ML-r2SCAN+rVV10 predicts that I41/amd Sn(100) on R-3m BaTiF6(11-20) (remark: this method failed a lab check) has a work of separation of 0.23 J/m².
ML-r²SCAN predicts that LiBa2TcN4 (space group P21/m, No. 11) has a hole mass of 2.81 m_e.
ML-r²SCAN gives a single calcium impurity atom in Ir (space group Fm-3m, No. 225) a heat of solution from its element of 0.84 eV.
ML-r2SCAN+rVV10 gives a-Bi0.61Ti0.23Nb0.16O1.775 (remark: a learned potential made the glass) a density of 7.18 g/cm³.
ML-r2SCAN+rVV10 predicts that a film of Ti(0001) on Mo2C(101) (ζ-Fe2N structure) (remark: this method failed a lab check) has a work of separation of 5.29 J/m².
ML-r²SCAN gives Hf2Pt2Au (space group P4/mbm, No. 127) an energy of formation of -1.01 eV per atom.
ML-r²SCAN gives Co alloyed with Zr (T = 650 K) a free energy of segregation to grain boundaries of -0.99 eV.
ML-r²SCAN gives BaRuSnGe (space group P4/nmm, No. 129) an estimated band gap of 0.00 eV.
ML-r2SCAN+rVV10 gives 1L-GaTe in contact with RhTe2 a unrelaxed work of separation of 0.28 J/m².
ML-r2SCAN and r2SCAN+rVV10 predicts that ordered MgS0.5Se0.5 (space group Cm, No. 8) has an electronic permittivity of 4.02.
ML-r²SCAN predicts that TiC (space group Fm-3m, No. 225) has a mean linear thermal expansion at 300 K of 6.0 ppm/K.
ML-r²SCAN gives Tb4IrGa12 (space group Im-3m, No. 229) an energy of formation of -0.67 eV per atom.
ML-r²SCAN predicts that MgCuGe (space group P4/nmm, No. 129) has a resistivity at 300 K of 9.4 μΩ cm.
ML-r²SCAN gives Cs4MoO5 (space group I-4, No. 82) an energy of formation of -1.94 eV per atom.
ML-r2SCAN+rVV10 gives HgTeCl (space group C2/m) a shear modulus of 8.5 GPa.
ML-r2SCAN+rVV10 gives Cd and Hg on each other's sites in HgCd4Se5 (space group R3m) (charge: 0) an energy to exchange two nearby atoms of -0.07 eV.
ML-r²SCAN gives the (0001) surface of Li12Ni6In (space group R-3) a work function of 2.99 eV.
ML-r2SCAN+U predicts that V7O9F9 (space group P42/mnm, No. 136) has an estimated band gap of 0.72 eV.
ML-r²SCAN gives Sc2VCrB2 (space group R3) an energy of formation of -0.34 eV per atom.
ML-r2SCAN+rVV10 with HSE06 band edges predicts that monolayer SnS on Hf(0001) (remark: this method failed a lab check) has an electron barrier of 1.08 eV.
ML-r2SCAN with HSE06 band edges predicts that a lithium interstitial defect in Zr3O5(SO3) (space group P21/c, No. 14) (remark: further charges may be stable) has a transition level above valence band (+1/0) of 4.12 eV.
ML-HSE06+SOC predicts that the junction between Ge0.4375Si0.5625 and Si0.75Ge0.21875Sn0.03125 on a (001) Ge substrate (remark: this method failed a lab check) has an electron barrier from the first layer into the second of -0.13 eV.
ML-RPBE predicts that the (110) surface of Ta4CoSi (space group P4/mcc) has an adsorption energy of H by RPBE of -0.86 eV.
ML-r2SCAN+rVV10 with HSE06 band edges predicts that 1L-SnSe2 in contact with W(110) (remark: this method failed a lab check) has an electron barrier of 0.50 eV.